# Neural-network predictions for materials that may not exist (not calculations)

When Imma BaAg2(011) on I-42d CuInS2(110), fit 2 is calculated with ML-r²SCAN+rVV10 (remark: this method failed a lab check), the work per unit area to separate the interface into two free surfaces is 1.29 J/m². We ran ML-r²SCAN+rVV10 on Mg (101̄0)/Fe₃C (110) (remark: this method failed a lab check) and found that its work per unit area to separate the interface into two free surfaces is 2.48 J/m². When SrCaGe (100)/RuO₂ (110) is calculated with ML-r²SCAN+rVV10 (remark: this method failed a lab check), the work per unit area to separate the interface into two free surfaces is 2.45 J/m². When hexagonal Co (0001)/SnO₂ (101), fit 3 is calculated with ML-r²SCAN+rVV10 (remark: this method failed a lab check), the work per unit area to separate the interface into two free surfaces is 2.43 J/m². We ran ML-r²SCAN+rVV10 on AcH₂ (111)/CeO₂ (111) (remark: this method failed a lab check) and found that its work per unit area to separate the interface into two free surfaces is 2.01 J/m². We ran ML-r²SCAN+rVV10 on BeSiN₂ (010)/ferroelectric orthorhombic ZrO₂ (100) (remark: this method failed a lab check) and found that its work per unit area to separate the interface into two free surfaces is 3.26 J/m². We ran ML-r²SCAN+rVV10 on In (001)/KMgF₃ (110), fit 3 (remark: this method failed a lab check) and found that its work per unit area to separate the interface into two free surfaces is 0.31 J/m². When BaO (100)/AlGa₃N₄ (010) [wurtzite (11-20)] is calculated with ML-r²SCAN+rVV10 (remark: this method failed a lab check), the work per unit area to separate the interface into two free surfaces is 1.78 J/m². When K₃As (0001)/BeSe (110) is calculated with ML-r²SCAN+rVV10 (remark: this method failed a lab check), the work per unit area to separate the interface into two free surfaces is 0.25 J/m². When hexagonal Co (101̄1)/KNdTe₂ (0001) is calculated with ML-r²SCAN+rVV10 (remark: this method failed a lab check), the work per unit area to separate the interface into two free surfaces is 0.43 J/m². We ran ML-r²SCAN+rVV10 on MnPt (110)/cubic LaAlO₃ (110) (remark: this method failed a lab check) and found that its work per unit area to separate the interface into two free surfaces is 1.62 J/m². When Ag₂O₃ (010)/TiC (100) is calculated with ML-r²SCAN+rVV10 (remark: this method failed a lab check), the work per unit area to separate the interface into two free surfaces is 4.68 J/m². We ran ML-r²SCAN+rVV10 on ZrTe₃ (101̄)/bcc W (110), fit 2 (remark: this method failed a lab check) and found that its work per unit area to separate the interface into two free surfaces is 2.20 J/m². When FePt (001)/Ba₂Bi₂O₅ (100) is calculated with ML-r²SCAN+rVV10 (remark: this method failed a lab check), the work per unit area to separate the interface into two free surfaces is 1.71 J/m². When Pnma Ir3Si4(100) on P3121 GaPO4(10-10) is calculated with ML-r²SCAN+rVV10 (remark: this method failed a lab check), the work per unit area to separate the interface into two free surfaces is 1.27 J/m². When ScPt₃ (110)/Sr₃V₂O₈ (0001) is calculated with ML-r²SCAN+rVV10 (remark: this method failed a lab check), the work per unit area to separate the interface into two free surfaces is 1.50 J/m². When RbSmO₂ (101̄4)/CdTe (110) is calculated with ML-r²SCAN+rVV10 (remark: this method failed a lab check), the work per unit area to separate the interface into two free surfaces is 0.40 J/m². When Pca21 PtGeSe(100) on I4/mmm Sr3Ti2O7(001) is calculated with ML-r²SCAN+rVV10 (remark: this method failed a lab check), the work per unit area to separate the interface into two free surfaces is 0.85 J/m². When Ga₃PO₇ (112̄0)/NbRuSb (110) is calculated with ML-r²SCAN+rVV10 (remark: this method failed a lab check), the work per unit area to separate the interface into two free surfaces is 2.44 J/m². We ran ML-r²SCAN+rVV10 on NbAu₂ (101̄0)/V (100) (remark: this method failed a lab check) and found that its work per unit area to separate the interface into two free surfaces is 4.79 J/m². When ZrTe (112̄0)/As₂S₃ (010) is calculated with ML-r²SCAN+rVV10 (remark: this method failed a lab check), the work per unit area to separate the interface into two free surfaces is 1.25 J/m². We ran ML-r²SCAN+rVV10 on P4/nmm BaHI(001) on F-43m ZnS(110) (remark: this method failed a lab check) and found that its work per unit area to separate the interface into two free surfaces is 0.19 J/m². When Cu₂S (101)/SrP (101̄0) is calculated with ML-r²SCAN+rVV10 (remark: this method failed a lab check), the work per unit area to separate the interface into two free surfaces is 1.45 J/m². We ran ML-r²SCAN+rVV10 on HgCdTe₂ (100) [zincblende (110)]/SiC (110) [F4̄3m] (remark: this method failed a lab check) and found that its work per unit area to separate the interface into two free surfaces is 1.27 J/m². When P63/mmc BaAgP(0001) on P-3m1 CaZn2P2(0001) is calculated with ML-r²SCAN+rVV10 (remark: this method failed a lab check), the work per unit area to separate the interface into two free surfaces is 0.64 J/m². We ran ML-r²SCAN+rVV10 on ZrN (100)/Ti₂AlC (0001) (remark: this method failed a lab check) and found that its work per unit area to separate the interface into two free surfaces is 2.87 J/m². We ran ML-r²SCAN+rVV10 on Ag₃Sn (001)/Ba₂HfS₄ (001) (remark: this method failed a lab check) and found that its work per unit area to separate the interface into two free surfaces is 0.68 J/m². When C2/m HgCdO2(100) on P63/mmc GaS(0001) is calculated with ML-r²SCAN+rVV10 (remark: this method failed a lab check), the work per unit area to separate the interface into two free surfaces is 0.31 J/m². When I4/mcm BaTe2(112) on P4/mmm NbIr(101), fit 2 is calculated with ML-r²SCAN+rVV10 (remark: this method failed a lab check), the work per unit area to separate the interface into two free surfaces is 1.99 J/m². When Ni₃Se₂ (101̄1)/Pa (110) is calculated with ML-r²SCAN+rVV10 (remark: this method failed a lab check), the work per unit area to separate the interface into two free surfaces is 2.79 J/m². We ran ML-r²SCAN+rVV10 on Pm-3n W(100) on Fm-3m Al(111) (remark: this method failed a lab check) and found that its work per unit area to separate the interface into two free surfaces is 4.28 J/m². When NaBr (100)/MgGeAs₂ (001) is calculated with ML-r²SCAN+rVV10 (remark: this method failed a lab check), the work per unit area to separate the interface into two free surfaces is 0.33 J/m².